# Neural-network predictions for real and hypothetical materials (not simulated directly)

| Formula | Space group | System | Functional | Remark | Result |
|---|---|---|---|---|---|
| hexagonal AlN (11-20)/C-type Lu2O3 (110) interface | - | - | ML-r2SCAN+rVV10 | this method failed a lab check | work of separation 1.98 J/m² |
| amorphous Sn62Zn24Ga14 oxide | - | - | ML-r²SCAN | a learned potential made the glass | static dielectric constant 14.3 |
| La3FeGaS7 | P63 | Ga and Fe on each other's sites, charge: 0 | ML-r2SCAN+rVV10 | - | energy to exchange two nearby atoms 1.05 eV |
| junction between InxGa1−xSb (x = 0.625) and InAs on InP(001) | - | - | ML-HSE06 + SOC | this method failed a lab check | hole barrier from the first layer into the second 0.94 eV |